Estimates for ideal, clean interfaces

{"formula": "fcc Pd(111) deposited on monoclinic Nb6C5(11-1)", "xc": "estimated r²SCAN+rVV10", "work of separation W_sep [J/m^2]": 4.1}
{"formula": "Fm-3m NbN(100) on I4/mmm In(001)", "xc": "estimated r²SCAN+rVV10", "work of separation W_sep [J/m^2]": 1.1}
{"formula": "B2 TbMg(100) deposited on cubic SrTl(110)", "xc": "estimated r²SCAN+rVV10", "work of separation W_sep [J/m^2]": 1.6}
{"formula": "B27-TiB(001) deposited on orthorhombic CaNb2O4(100)", "xc": "estimated r²SCAN+rVV10", "remark": "this method failed a lab check: work of separation", "work of separation W_sep [J/m^2]": 2.7}
{"formula": "I41/amd YSi2(001) on I-42m Ag2ZnSnS4(001)", "xc": "estimated r²SCAN+rVV10", "remark": "this method failed a lab check: work of separation", "work of separation W_sep [J/m^2]": 1.1}
{"formula": "cubic YPd3(110) deposited on cubic InP(110)", "xc": "estimated r²SCAN+rVV10", "remark": "this method failed a lab check: work of separation", "work of separation W_sep [J/m^2]": 2.5}
{"formula": "orthorhombic Sr2Nb2O7(010) deposited on rhombohedral RbNdO2(10-14)", "xc": "estimated r²SCAN+rVV10", "work of separation W_sep [J/m^2]": 1}
{"formula": "hexagonal Tm(0001) deposited on tetragonal CuAlS2(110)", "xc": "estimated r²SCAN+rVV10", "remark": "this method failed a lab check: work of separation", "work of separation W_sep [J/m^2]": 2.3}
{"formula": "R-3c LaCuO3(01-12) on P21/m HfTe3(001)", "xc": "estimated r²SCAN+rVV10", "work of separation W_sep [J/m^2]": 0.7}
{"formula": "monoclinic Nb2Se(100) deposited on kagome CoSn(0001)", "xc": "estimated r²SCAN+rVV10", "work of separation W_sep [J/m^2]": 2.7}
{"formula": "Im-3m W(100) on P2/c ScTaO4(010)", "xc": "estimated r²SCAN+rVV10", "remark": "this method failed a lab check: work of separation", "work of separation W_sep [J/m^2]": 2.1}
{"formula": "cubic LaPt2(100) deposited on tetragonal YSi2(101)", "xc": "estimated r²SCAN+rVV10", "work of separation W_sep [J/m^2]": 2.5}
{"formula": "orthorhombic Zr2Se(010) deposited on tetragonal ZrO2(101)", "xc": "estimated r²SCAN+rVV10", "remark": "this method failed a lab check: work of separation", "work of separation W_sep [J/m^2]": 1.8}
{"formula": "α-Ta(110) deposited on B2 HoMg(100)", "xc": "estimated r²SCAN+rVV10", "work of separation W_sep [J/m^2]": 2.9}
{"formula": "fcc Pt(100) deposited on post-perovskite CaPtO3(011)", "xc": "estimated r²SCAN+rVV10", "remark": "this method failed a lab check: work of separation", "work of separation W_sep [J/m^2]": 2.5}
{"formula": "Pm-3m BaZrO3(100) on P63mc CdSe(10-10)", "xc": "estimated r²SCAN+rVV10", "work of separation W_sep [J/m^2]": 0.6}